| Formula | Symmetry | Case | Functional | Diffusion energy barrier [eV] |
|---|---|---|---|---|
| BeZr$_{4}$SiB$_{6}$ | Pmm2 | V$_\text{B}$ migration, path: the easiest | ML-r2SCAN on a learned potential's paths | 1.9 |
| Sn$_{12}$SrBa$_{2}$S$_{18}$O$_{9}$ | P3m1 | V$_\text{Sr}$ migration, ion charge: 2, path: the easiest | ML-r2SCAN on a learned potential's paths | 2.4 |
| Sr$_{4}$NTe$_{2}$ | I4/mmm | N$_\text{i}$ migration, path: the easiest | ML-r2SCAN on a learned potential's paths | 0.9 |
| Cd$_{3}$Hg$_{2}$SeO$_{4}$ | P$\bar{4}$m2 | V$_\text{Cd}$ migration, ion charge: 2, path: the easiest | ML-HSE06 on a learned potential's paths | 0.8 |
| ordered Mg$_{0.125}$Cd$_{0.875}$Se | F$\bar{4}$3m | Se$_\text{i}$ migration, path: the easiest | ML-r2SCAN+rVV10 on a learned potential's paths | 0.3 |
| CrPbO4 | I41/a | Cr migration by the vacancy mechanism, charge: 3, path: the easiest | ML-r2SCAN on a learned potential's paths | 2.2 |
| Ga$_{4}$FeMgO$_{8}$ | Cm | Mg$_\text{i}$ migration, ion charge: 1, path: the easiest | ML-r2SCAN+U on a learned potential's paths | 0.7 |
| IrEr2Na3S6 | C2/m | Na_i migration, ion charge: 1, path: the easiest | ML-HSE06 on a learned potential's paths | 0.4 |
| BiZnSr2Sb | Cmc21 | Bi_i migration, ion charge: 2, path: the easiest | ML-HSE06 on a learned potential's paths | 0.4 |
| Hg$_{3}$W | P6$_{3}$/mmc | V$_\text{Hg}$ migration, path: the easiest | ML-r2SCAN on a learned potential's paths | 0.5 |
| Ag2CdGeSe2S2 | C2 | Ag migration by the vacancy mechanism, charge: 1, path: the easiest | ML-HSE06 on a learned potential's paths | 0.5 |
| Nb$_{2}$OF$_{8}$ | P2/c | V$_\text{F}$ migration, ion charge: -1, path: the easiest | ML-HSE06 on a learned potential's paths | 0.5 |
| ordered GaAs$_{0.875}$Sb$_{0.125}$ | F$\bar{4}$3m | V$_\text{Ga}$ migration, ion charge: 3, path: the easiest | ML-r2SCAN on a learned potential's paths | 2.1 |
| Ru$_{2}$SrO$_{6}$ | P$\bar{3}$1m | V$_\text{Sr}$ migration, ion charge: 2, path: the easiest | ML-r2SCAN on a learned potential's paths | 2.2 |
| Ca2Zn(PO4)2 | P-1 | Ca migration by the vacancy mechanism, charge: 2, path: the easiest | ML-r2SCAN on a learned potential's paths | 1.4 |
| AlY$_{5}$Te$_{4}$ | C2/m | Te$_\text{i}$ migration, path: the easiest | ML-r2SCAN on a learned potential's paths | 0.7 |